Machine-learning estimates, not calculations

compound; case; theory; migration barrier [eV]
3C-CSi; migration of the Ni_C–V_C pair, singly positive; ML-estimated HSE06 hybrid DFT; 4.86